Estimates from a network trained on simulations for known or invented materials:

amorphous La0.8Ti0.2O1.6 on Si / ML-r2SCAN with hybrid band edges (remark: a learned potential made the glass; this method failed a lab check) / electron injection barrier 1.84 eV
NbYO₄/InAlAs₂ stack / ML-r2SCAN with hybrid band edges (remark: a learned potential made the glass; this method failed a lab check) / electron injection barrier 0.91 eV